## Bi3NdLi2TeSe4 (Cmcm)
ML-r²SCAN+rVV10 results
root-mean-square Fermi velocity: 9.6 ×10⁵ m/s

## SrAu4In (Cmcm)
ML-DFT-r2SCAN results
root-mean-square Fermi velocity: 7.69 ×10⁵ m/s

## Ga4RhPt3Sc2 (P-4m2)
ML-DFT-r2SCAN results
root-mean-square Fermi velocity: 4.74 ×10⁵ m/s

## ScAg2In3F9 (P-3m1)
ML-DFT-r2SCAN results
root-mean-square Fermi velocity: 3.25 ×10⁵ m/s

## CuPdMg (Cmcm)
ML-DFT-r2SCAN results
root-mean-square Fermi velocity: 9.1 ×10⁵ m/s

## PdMgBa2 (R3m)
ML-DFT-r2SCAN results
root-mean-square Fermi velocity: 3.82 ×10⁵ m/s

## NiNb2P3 (C2/m)
ML-DFT-r2SCAN results
root-mean-square Fermi velocity: 3.16 ×10⁵ m/s

## CaCo4Bi (F-43m)
ML-DFT-r2SCAN results
root-mean-square Fermi velocity: 2.98 ×10⁵ m/s

## PdY2Si (P21/m)
ML-DFT-r2SCAN results
root-mean-square Fermi velocity: 3.56 ×10⁵ m/s

## Pd2Ga6CaBa3 (P4mm)
ML-DFT-r2SCAN results
root-mean-square Fermi velocity: 4.90 ×10⁵ m/s

## Sc2Zn9Te (P4/mmm)
ML-DFT-r2SCAN results
root-mean-square Fermi velocity: 6.29 ×10⁵ m/s

## Al2Pt2Ba (P2/m)
ML-DFT-r2SCAN results
root-mean-square Fermi velocity: 5.22 ×10⁵ m/s

## CoTa5 (Cmmm)
ML-DFT-r2SCAN results
root-mean-square Fermi velocity: 4.51 ×10⁵ m/s

## In3ZnNa2 (Cm)
ML-DFT-r2SCAN results
root-mean-square Fermi velocity: 8.4 ×10⁵ m/s

## ZnAc2Ge2 (C2/m)
ML-DFT-r2SCAN results
root-mean-square Fermi velocity: 2.94 ×10⁵ m/s

## Sc3Ni2Sn4 (Pnma)
ML-DFT-r2SCAN results
root-mean-square Fermi velocity: 3.00 ×10⁵ m/s

## Ir3AgV3Hf2 (Imm2)
ML-DFT-r2SCAN results
root-mean-square Fermi velocity: 2.53 ×10⁵ m/s

## Hf4SbGaTe2 (P2/m)
ML-DFT-r2SCAN results
root-mean-square Fermi velocity: 5.26 ×10⁵ m/s

## Al2ZnAgLa (I-4m2)
ML-DFT-r2SCAN results
root-mean-square Fermi velocity: 7.55 ×10⁵ m/s

## Ga2Cu2MgY (P-3m1)
ML-DFT-r2SCAN results
root-mean-square Fermi velocity: 6.83 ×10⁵ m/s

## Ta3Pd2WSe5S5 (P21/m)
ML-DFT-r2SCAN results
root-mean-square Fermi velocity: 2.72 ×10⁵ m/s

## Pt8Pd12Ni9Ce (C2/m)
ML-DFT-r2SCAN results
root-mean-square Fermi velocity: 2.64 ×10⁵ m/s

## Pd9MnCr2 (P4/mmm)
ML-DFT-r2SCAN results
root-mean-square Fermi velocity: 2.77 ×10⁵ m/s

## CuCoFe2Ge5 (I-4m2)
ML-DFT-r2SCAN results
root-mean-square Fermi velocity: 2.53 ×10⁵ m/s

## La6GeSm2Te3 (C2/m)
ML-r²SCAN+rVV10 results
root-mean-square Fermi velocity: 3.07 ×10⁵ m/s

## Cu3PdCa4 (Pmm2)
ML-DFT-r2SCAN results
root-mean-square Fermi velocity: 6.02 ×10⁵ m/s

## Sr3Au4Sn4 (Immm)
ML-DFT-r2SCAN results
root-mean-square Fermi velocity: 6.17 ×10⁵ m/s

## Fe2Co13Ni2Pd2 (Cmmm)
ML-DFT-r2SCAN results
root-mean-square Fermi velocity: 4.48 ×10⁵ m/s

## Li3RuIr6 (P-6m2)
ML-DFT-r2SCAN results
root-mean-square Fermi velocity: 5.40 ×10⁵ m/s

## Be6Co2B (P-62m)
ML-DFT-r2SCAN results
root-mean-square Fermi velocity: 4.31 ×10⁵ m/s

## Pd6Mn2Cr (Fmmm)
ML-DFT-r2SCAN results
root-mean-square Fermi velocity: 4.28 ×10⁵ m/s

## Ti2Y3Si4 (I-42m)
ML-DFT-r2SCAN results
root-mean-square Fermi velocity: 1.87 ×10⁵ m/s